Surrogate-model predictions for known or invented materials

Q: What does ML-DFT-HSE06 give for BiO(HCO3) (space group C2/m)?
A: The estimated band gap is 4.67 eV.